Within ML-hybrid DFT (HSE06), Ag₅F₇ (P1̄) is found to have an ion-clamped dielectric constant of 6.62.

Within ML-r2SCAN+rVV10, non-crystalline BaInGe (atomic ratio Ba:In:Ge = 76:9:15) (remark: a learned potential made the glass) is found to have a material density of 4.72 g/cm^3.